Neither calculated nor measured, every value below is a machine-learned model's estimate of what the named method would find. Some random noise has been added.

In the case of lithium incorporated on the germanium sublattice paired with carbon in an interstitial position in zincblende SiGe (ordered alloy phase), the association energy for neutral defects (positive means attraction) from surrogate HSE06 is 3.76 eV.
If you need the E<sub>bind</sub> (neutral pair from neutral constituents, positive = bound) for a substitutional antimony dopant next to interstitial copper (Sb<sub>Si</sub>–Cu<sub>i</sub>) in Si-I, surrogate HSE06 gives about 0.18 eV.
The complex binding energy for neutral pair from neutral constituents (energy released on pairing) for interstitial sodium next to hafnium at the germanium position in zinc-blende GeSi (ordered mixed crystal), according to surrogate HSE06, is about 1.1 eV.
The surrogate HSE06 functional places the binding energy for neutral defects (positive = bound) for substitutional B neighboring substitutional Cd in diamond cubic elemental silicon at 0.6 eV.
Based on surrogate HSE06, the trapping energy (energy released when the neutral cluster binds one more neutral interstitial) for an interstitial silver atom attached to a vacancy whose nearest neighbours include one Al in Si is estimated at about 3.8 eV.
With surrogate HSE06, the trap binding energy (last interstitial only, all species neutral, positive if trapped) for the defect in diamond-cubic germanium made by adding one niobium atom in an interstitial position to the BV cluster is 4.3 eV.
Going by surrogate HSE06, the E$_{bind}$ (neutral defects, energy cost of separating the pair) for the Hf–Ni complex (Hf$_{\mathrm{Si}}$–Ni$_{\mathrm{Si}}$) in Si-I should be about 1.5 eV.
The pairing energy for neutral pair from neutral constituents (energy released on pairing) for a pair made of a Ru interstitial and a Ta-on-Ge substitution in zinc-blende SiGe (ordered arrangement of the alloy atoms), according to surrogate HSE06, is 1.17 eV.
If you need the trap binding energy (last interstitial only, all species neutral, positive if trapped) for the complex formed when the chlorine interstitial joins a vacant site bordered by two Be in substitutional positions in Si-I, surrogate HSE06 gives 4.74 eV.
[surrogate HSE06] The binding energy (positive if they attract) (between neutral defects) for a complex of vanadium at the silicon position and fluorine at the germanium position in zinc-blende Si0.5Ge0.5 (atomically ordered alloy) is about 2.6 eV.
The surrogate HSE06 data give the binding energy (positive if they attract) (between neutral defects) for Bi on Si's site next to interstitial O in diamond cubic Si (Fd-3m) as 0.15 eV.
At the surrogate HSE06 level, the complex binding energy (neutral pair from neutral constituents, positive if bound) for Ba on Si's site next to Zr on Si's site in zinc-blende SiGe (F-43m, an ordered alloy) is 1.1 eV.
Using surrogate HSE06, we find that the binding energy (neutral pair from neutral constituents, > 0 is attractive) for Pt on Ge's site next to interstitial Na in diamond-cubic Ge (Fd-3m) is 0.8 eV.
Going by surrogate HSE06, the E_b (positive if bound) for neutral pair from neutral constituents for Sb on Ge's site next to Zn on Ge's site in zinc-blende SiGe (F-43m, an ordered alloy) should be about 1.1 eV.
Modelling a vacancy whose nearest neighbours include three As in diamond-cubic Ge (Fd-3m) after capturing the Fe_i defect (remark: all defects neutral) with surrogate HSE06, one finds that the interstitial trapping energy is 3.43 eV.
Note on a defect pair of the Pd interstitial and a substitutional Zr impurity (Pdᵢ–Zr_{Si}) in diamond cubic Si (#227): pairing energy (neutral pair from neutral constituents, positive means attraction) with surrogate HSE06 is 1.70 eV.
